# Estimates from a network trained on simulations for materials that may not exist

Task: estimate the ML-r²SCAN result for CrSi4W in #12.
Answer: smallest eigenvalue of the unscreened plasma frequency tensor 1.96 eV

Task: estimate the ML-r²SCAN result for AlAu2Pd in #69.
Answer: smallest eigenvalue of the unscreened plasma frequency tensor 5.05 eV

Q: What does ML-r²SCAN give for Al2B2CoMn9Ru7 in #141?
A: The smallest eigenvalue of the unscreened plasma frequency tensor is 1.71 eV.

Q: What does ML-r²SCAN give for AsCHfV in #164?
A: The smallest eigenvalue of the unscreened plasma frequency tensor is 2.48 eV.